Surrogate-model predictions

{"formula": "theta-Al2O3", "sg": "C2/m", "case": "hafnium atom occupying an aluminum lattice site paired with a rhenium atom occupying an aluminum lattice site", "xc": "estimated HSE06 hybrid DFT", "binding energy of the complex for neutral defects (positive means attraction) [eV]": 1.29}